Values estimated by a neural network (not simulated directly)

Calculations on a (3-1-24)-oriented BaGa6V7N14 surface (space group R-3) with ML-r2SCAN yield a WF of 3.48 eV.
With ML-r2SCAN+rVV10 with HSE06 band edges, we obtain for monolayer ZrSe2 in contact with Cu (100) (remark: this method failed a lab check) an n-type Schottky barrier height of 0.25 eV.